Surrogate-model predictions

According to ML-estimated r2SCAN+rVV10, Sr2In2O5(100) grown on AgGaSe2(101) has a work of separation of 1.8 J/m². According to ML-estimated r2SCAN+rVV10, Pnma LaBO3(101) on Fm-3m NaI(100) has a work of separation of 0.4 J/m². According to ML-estimated r2SCAN+rVV10, Tm(10-11) grown on TaC(100) has a work of separation of 3 J/m². According to ML-estimated r2SCAN+rVV10, Im-3m Ta(110) on Pm-3m BaZrO3(110) (remark: this method failed a lab check: work of separation) has a work of separation of 2 J/m². At the ML-estimated r2SCAN+rVV10 level, Bi2Ir2O7(110) grown on AcH2(110) shows a work of separation of 3.6 J/m². According to ML-estimated r2SCAN+rVV10, Ba2Nb5O9(001) grown on TaO2(110) has a work of separation of 1.6 J/m². At the ML-estimated r2SCAN+rVV10 level, Ni(111) on LaGaO3(100) (orthorhombic perovskite structure) (remark: this method failed a lab check: a work of adhesion's change between two substrates) shows a work of separation of 1.7 J/m². According to ML-estimated r2SCAN+rVV10, the interface between AgMg(110) and RuO2(110) (remark: this method has passed no lab check, and failed one on pairs that react) has a work of separation of 2.7 J/m². According to ML-estimated r2SCAN+rVV10, HfMo2(100) grown on Zr2Si(101) has a work of separation of 4.5 J/m². At the ML-estimated r2SCAN+rVV10 level, YCu5(10-10) grown on GaSe(0001) (P6_3/mmc) (remark: this method failed a lab check: work of separation) shows a work of separation of 0.8 J/m². At the ML-estimated r2SCAN+rVV10 level, cubic La(110) grown on HfSiO4(100) (remark: this method failed a lab check: work of separation) shows a work of separation of 1.2 J/m². At the ML-estimated r2SCAN+rVV10 level, TaRu(111) grown on InGaSb2(100) [zincblende (110)] (remark: this method failed a lab check: work of separation) shows a work of separation of 3.1 J/m². At the ML-estimated r2SCAN+rVV10 level, Ru7B3(10-10) grown on GeF2(101) (remark: this method failed a lab check: work of separation) shows a work of separation of 1.4 J/m². According to ML-estimated r2SCAN+rVV10, Cmcm CaAg(111) on Im-3m Li(100) has a work of separation of 1.1 J/m². At the ML-estimated r2SCAN+rVV10 level, BaNbO3(111) grown on Na(110) shows a work of separation of 0.9 J/m². At the ML-estimated r2SCAN+rVV10 level, Ni2Si(001) grown on K2S3(100) (remark: this method failed a lab check: work of separation) shows a work of separation of 1.8 J/m². At the ML-estimated r2SCAN+rVV10 level, Zr3AlN(001) grown on triclinic HfZrO4(110) [baddeleyite (110)] (remark: this method failed a lab check: work of separation) shows a work of separation of 2.2 J/m². According to ML-estimated r2SCAN+rVV10, P4/mmm TiAl(001) on R-3m RbSmO2(10-11) (remark: this method failed a lab check: work of separation) has a work of separation of 0.9 J/m². At the ML-estimated r2SCAN+rVV10 level, TbAs(100) grown on Na4OI2(001) (remark: this method failed a lab check: work of separation) shows a work of separation of 0.3 J/m². At the ML-estimated r2SCAN+rVV10 level, Pnma Ir2Si(100) on Pnma TiSi(110) shows a work of separation of 4.9 J/m². According to ML-estimated r2SCAN+rVV10, Pt2B(0001) grown on CrB(111) has a work of separation of 3.5 J/m². According to ML-estimated r2SCAN+rVV10, PdSe2(001) grown on GaSb(110) has a work of separation of 0.3 J/m². According to ML-estimated r2SCAN+rVV10, Hf3Te2(001) grown on ScPt3(100) has a work of separation of 1.4 J/m². At the ML-estimated r2SCAN+rVV10 level, Pm-3m TiRu(110) on Cmmm Ta5B6(010) shows a work of separation of 5.8 J/m². According to ML-estimated r2SCAN+rVV10, α-W(110) grown on CaGeN2(100) (remark: this method failed a lab check: work of separation) has a work of separation of 4.2 J/m². According to ML-estimated r2SCAN+rVV10, SrSn(010) grown on YPd3(111) has a work of separation of 1.6 J/m². At the ML-estimated r2SCAN+rVV10 level, SrSn(001) grown on Pt2B(0001) shows a work of separation of 2.5 J/m². According to ML-estimated r2SCAN+rVV10, P63/mmc Ru(0001) on Fddd RuAl2(001) (remark: this method failed a lab check: work of separation) has a work of separation of 4.8 J/m². According to ML-estimated r2SCAN+rVV10, ZrSi2(010) grown on CoGe(001) has a work of separation of 4.8 J/m². According to ML-estimated r2SCAN+rVV10, Hf3Al3C5(0001) grown on RuAl(100) has a work of separation of 5.1 J/m². According to ML-estimated r2SCAN+rVV10, ScS(100) grown on Ta2Si(112) has a work of separation of 1.9 J/m². At the ML-estimated r2SCAN+rVV10 level, R-3m MoB2(10-14) on P63/mmc MoSe2(0001) (remark: this method failed a lab check: work of separation) shows a work of separation of 0.7 J/m².